Crystal & Symmetry & Functional & Result \\
\hline
monoclinic Ba$_3$TeO$_6$ & P2$_1$/c & ML-r2SCAN + SOC & coefficient α of the linear-in-k spin splitting in the conduction band 0.0000 eV Å \\
orthorhombic Ba$_3$Mg$_{13}$ & Amm2 & ML-r2SCAN meta-GGA & smallest principal plasma frequency 2.47 eV \\
trigonal Ra$_3$Ga$_2$TiO$_8$ & P$\bar{3}$m1 & ML-r2SCAN meta-GGA & transverse sound velocity 2.65 km/s \\
TlLiUBr6 & P-31c & ML-r2SCAN+U shifted to the HSE06 gap & refractive index for 589 nm light polarised normal to the c axis 1.91 \\